Machine-learning estimates for known or invented materials (not calculations):

[ML-r²SCAN+rVV10] Zr₃ZnH₂W₆O₂₅ in No. 2: density of states effective mass for electrons = 4.1 m_e
[ML-r2SCAN] Pd₅SrSi₂ in No. 71: CIELAB lightness = 79.7
[ML-r2SCAN] TaTiSi in No. 62: smallest principal plasma frequency = 2.60 eV
[ML-r²SCAN+rVV10 and r²SCAN] Ge₄MoS₃O₄ in No. 187: Fröhlich coupling constant α for holes = 0.92